## K$_{2}$B$_{14}$P$_{2}$O$_{5}$N$_{14}$H$_{2}$ (P$\bar{1}$, #2)
ML-r²SCAN+rVV10 results
estimated E$_{gap}$: 4.87 eV